ML-r²SCAN+rVV10 predicts that the cobalt aluminide (110)–Al-ended Ti2AlN(0001) interface (remark: this method failed a lab check) has a work of separation of 3.60 J m⁻².
ML-r²SCAN+rVV10 with HSE06 band edges predicts that a B2 thorium monotelluride (100) contact to cubic chromium nitride (100) (remark: this method failed a lab check) has an electron Schottky barrier of 0.38 eV.
ML-r²SCAN predicts that BiWO4F (C2/m) has a mh* of 1.94 mₑ.
ML-r²SCAN predicts that amorphous SiO2/HfO2 with a mixed-oxide dipole layer (75% Tl, 25% Dy) (remark: a learned potential made the glass; this method failed a lab check; the HfO2 is largely crystalline) has a threshold-voltage change (ΔVTH) of -0.998 V.
ML-r²SCAN predicts that K3Ni2US6 (C2/m) has a mh* of 6.9 mₑ.
ML-r²SCAN gives Co0.6Zr0.24Hf0.16 metallic glass (remark: a learned potential made the glass; the modulus is about 15% above a fully relaxed glass's) a Young's modulus of 110 GPa.
ML-r²SCAN with HSE06 band edges predicts that vanadium substituting for Al in CuAlSe2 (I-42d) (remark: further charges may be stable) has a trap level Et − Ev (−1/0) of 1.79 eV.
ML-r²SCAN predicts that RbCa4SiS4 (Amm2) has an enthalpy of formation of -1.88 eV/atom.
ML-r²SCAN+rVV10 with HSE06 band edges gives a trigonal Sb2Te(0001) contact to hexagonal BaAgP(10-12) (remark: this method failed a lab check) an electron Schottky barrier of 0.63 eV.
ML-r²SCAN+rVV10 with HSE06 band edges gives a hexagonal Pt2Si3(0001) contact to trigonal samarium oxysulfide (0001) (remark: this method failed a lab check; 4f levels left out) an electron Schottky barrier of 1.03 eV.
ML-r²SCAN+rVV10 gives the (001) surface of ZnTa2Se4 (C2/m) a workfunction of 4.61 eV.
ML-r²SCAN+rVV10 with HSE06 band edges gives the ruthenium aluminide (110)–single-layer phosphorene interface (remark: this method failed a lab check) an electron Schottky barrier of 0.43 eV.
ML-r²SCAN+rVV10 gives C18H10Cl2N2O2S (C2/c) an electron effective mass m* of 6.7 mₑ.
an ML model of a dielectric-dependent hybrid + spin-orbit coupling gives the Ba0.5Pb0.5Hf0.25Ti0.75O3/barium titanate interface on a (001) Ba0.5Pb0.5ZrO3 substrate (remark: this method failed a lab check) a band offset VBM(first layer) − VBM(second layer) of 0.19 eV.
ML-HSE06 on a learned potential's paths predicts that La vacancy migration in La2Se4O11 (C2/c) (ion charge: 3, path: the easiest) has a migration energy of 1.65 eV.
ML-r²SCAN gives RbNaThCl6 (P-3) an εs of 6.28.
ML-r²SCAN gives a-Al0.51Si0.44Ti0.05O1.75 (remark: a learned potential made the glass) a per-atom formation energy of -3.02 eV/atom.
ML-r²SCAN+rVV10 with HSE06 band edges gives the iron(110)–single-layer antimonene interface (remark: this method failed a lab check) an electron Schottky barrier of 0.81 eV.
ML-r²SCAN+rVV10 predicts that the (201) surface of RaSr(O2)2 (C2/m) has a surface energy per unit area of 0.54 J m⁻².
ML-r²SCAN+rVV10 with HSE06 band edges predicts that the hafnium ditelluride–single-layer platinum disulfide interface (remark: this method failed a lab check) has an electron Schottky barrier of 0.68 eV.
ML-r²SCAN gives CaAlBO4 (P21) (absolute temperature 300 K) an isotopically pure κph of 4.2 W/(m K).
ML-r²SCAN predicts that Pd2AgZn2 (P4/mbm) has an enthalpy of formation of -0.37 eV/atom.
ML-r²SCAN predicts that CsRb7Np8F48 (C2/m) has a mh* of 48 mₑ.
ML-HSE06 + spin-orbit coupling predicts that the In0.1875Ga0.8125As0.5625P0.4375/GaAs1−xPx (x = 0.6875) interface on a (001) InP substrate (remark: this method failed a lab check) has a band offset VBM(first layer) − VBM(second layer) of -0.02 eV.